# Neural-network predictions for real and hypothetical materials (not first-principles results)

Calculations on FrAu3S2 in P-3m1 (at 300 K) with ML-r2SCAN+rVV10 yield an upper cut-off frequency enclosing 50% of the integrated spectral thermal conductivity κ(ω) of 22 cm^-1.
Calculations on Cu12AgSb3F2 in F-43m, No. 216 with ML-r2SCAN yield a density of 8.3 g/cm^3.